Machine-learning estimates, not calculations

When P4/mbm V3B2(100) on Pm-3m TmMg(100) is calculated with surrogate r2SCAN+rVV10, the work of separation per unit area is 3.51 J/m².